Task: estimate the ML-r2SCAN meta-GGA result for the (022̄1) face of rhombohedral Nb₇BTe₁₅Se₅ (R3, rhombohedral).
Answer: specific surface energy 0.17 J/m^2

Task: estimate the ML-DFT (PBEsol) result for the (211) face of tetragonal ScIrGa₂ (P4/mmm, tetragonal).
Answer: specific surface energy 1.41 J/m^2

Q: What does ML-r2SCAN meta-GGA give for the (01-12) surface of LaHf2Ni9 (R-3m)?
A: The specific surface energy is 2.01 J/m^2.

Q: What does ML-r2SCAN meta-GGA give for the (010) face of orthorhombic Ca₃Zn₂Si₃ (Cmcm, orthorhombic)?
A: The specific surface energy is 0.73 J/m^2.